Approximate values: calculated results with some random noise added.

Turning to antimony replacing silicon at site 1 (surrounded by 3 Ti and 3 Si) in atomic plane 1 of sample 11 of an amorphous Ti0.50Si0.50 contact on silicon, the approximate r²SCAN (Ansatz, unrelaxed, spin orbit: False) ΔE_seg (bulk reference) amounts to about -1.4 eV.
Estimated interstitial energy in the germanium interior with respect to the main interface site for Br_i at the Ge/Si(001) heterointerface (1.69×10¹⁴ per cm²) (approximate HSE): about 1.4 eV.
The table lists the approximate HSE Ec − ε(+/2-) for N on O's site next to N on O's site in HfO2 (Pca21) as 3.49 eV.
When RuTa on a SiO2 substrate (remark: a learned potential made the glass) is treated with approximate r²SCAN, the unrelaxed W_sep is 1.4 J/m².
Here the shift in band alignment of In0.5Al0.5As with respect to InP for N replacing As or P at the interface of In0.5Al0.5As grown on InP(001) (1.43×10¹⁴ per cm²) is given by approximate r²SCAN as about -0.03 eV.
The predicted electron Schottky barrier for the Zr2Ag/3C-SiC (100) interface (remark: this method failed its lab check), using approximate r²SCAN with HSE06 band edges, is about 0.35 eV.
The approximate r²SCAN functional places the ε(2+/0) − Ev for a defect pair of P replacing Ge and P replacing Ge in alpha-quartz GeO2 (P3_121, No. 152) (remark: the host may rearrange around P_Ge–P_Ge(0)) at 3.87 eV.
In the approximate HSE description of Cd on Ga's site next to interstitial Ga in wurtzite GaN (P63mc), the metastable ε(2+/+) − Ev is 2.8 eV.
We report the approximate HSE pair binding energy for Fermi level at the conduction band minimum (positive if bound) for a defect pair of Al replacing Zn and F in an interstitial position in monoclinic InGaZnO4 (P2/m, No. 10, an ordered alloy) (remark: F_i can rearrange into a lower defect) as 1.28 eV.
In approximate HSE, the interfacial interstitial energy relative to the main interface site associated with the chlorine interstitial at the interface between In0.5Al0.5As and the InP(001) substrate (1.43×10¹⁴ per cm²) (remark: a nearly equal site gives another shift) is 0.01 eV.
Going by approximate HSE, the ε(+/0) − Ev for a defect pair of a substitutional Al dopant and a substitutional N dopant in cubic C (Fd-3m, No. 227) should be 0.1 eV.
